Approximate values: calculated results with some random noise added.

Within the approximate r2SCAN+rVV10 with HSE06 band edges approximation, the conduction band discontinuity ΔE_c (positive if higher in Ba2ZnO3) for Ge(100) with a Ba2ZnO3(001) overlayer takes the value about 0.70 eV.
For a system consisting of 1L-PtSe2 in contact with AuIn2(111), the approximate r2SCAN+rVV10 unrelaxed work of separation W_sep is about 1.38 J/m^2.
If approximate DFT (r2SCAN) is used for the S-vacancy pair (S_O–V_Hf) in monoclinic hafnium dioxide (remark: S_O–v_Hf can rearrange into a lower defect), the resulting ε(2-/4-) − E_v is 2.7 eV.
Our approximate hybrid DFT (HSE06) estimate of the highest transition-state energy among solute hops for Se-vacancy-assisted migration of Se-site S in zincblende zinc(II) selenide (2+ charge state) is about 1.44 eV.
The approximate r2SCAN with HSE06 band edges value of the p-type Schottky barrier for LaGe deposited on c-BN(001) (remark: this method failed its lab check) is 3.0 eV.
Estimated dopant segregation energy referenced to the bulk for B in a void of the film (site 2, with 1 Ti and 3 Si as neighbours) at a contact of amorphous Ti0.50Si0.50 on Si, sample 1 (approximate r2SCAN (VASP, relaxed)): about -0.41 eV.
We report the approximate hybrid DFT (HSE06) E_bind for Zr_Al′ + Zr_Al^× ⇌ (Zr_Al–Zr_Al)′ (positive if bound) for Zr on Al's site next to Zr on Al's site in α-Al2O3 (R-3c) as 2.20 eV.
If approximate DFT (r2SCAN) is used for an interstitial fluorine atom at the interface of In0.5Ga0.5As grown on (001)-oriented InP (impurity sheet density 1.43×10¹⁴ cm⁻²), the resulting impurity energy difference (In0.5Ga0.5As bulk minus InP bulk) is about 0.2 eV.
If you need the ε(0/-) − E_v for O on S's site next to a vacancy of S in 2H-MoS2 (P63/mmc), approximate hybrid DFT (HSE06) gives about 1.11 eV.
This section concerns the As-B pair (As_Ge–B_Ge) in diamond-cubic germanium, whose E_bind for As_Ge^• + B_Ge′ ⇌ (As_Ge–B_Ge)^× (positive if bound) in approximate hybrid DFT (HSE06) is 0.06 eV.
With approximate DFT (r2SCAN), the ε(-/2-) − E_v for the Ge-vacancy pair (Ge_Si–V_Si) in 4H-carborundum (remark: Ge_Si–v_Si can rearrange into a lower defect) is 2.22 eV.
Turning to InSe/MoSi2N4 bilayer, the approximate r2SCAN+rVV10 with HSE06 band edges conduction band discontinuity ΔE_c (positive if higher in InSe) amounts to about -0.8 eV.
The approximate DFT (r2SCAN) functional places the ε(0/-) − E_v for the Al-vacancy pair (Al_Zr–V_O) in ordered Hf0.5Zr0.5O2 (#7, long-range-ordered alloy) at 3.62 eV.
For He hopping between interstitial positions in zincblende boron nitride (neutral charge state), we find the approximate DFT (r2SCAN) migration barrier for 3D diffusion to be 2.44 eV.
For the E_bind for neutral defects (positive if bound) for the F-vacancy pair (F_O–V_O) in o-hafnium dioxide (#29), the approximate hybrid DFT (HSE06) value is 0.11 eV.
Next is O solute in hcp Co at 450 K, where approximate DFT (r2SCAN) puts the GB segregation free energy at -0.74 eV.
Going by approximate hybrid DFT (HSE06), the migration barrier along [0 1 0] for Cr hopping between interstitial positions in orthorhombic yttrium trifluoride (neutral charge state, unpaired electrons: 4) should be about 0.47 eV.
The short answer is that the approximate hybrid DFT (HSE06) E_bind for Cl_O^• + Ge_Al′′ ⇌ (Cl_O–Ge_Al)′ (positive if bound) for Cl on O's site next to Ge on Al's site in alpha-Al2O3 (R-3c) is 2.14 eV.
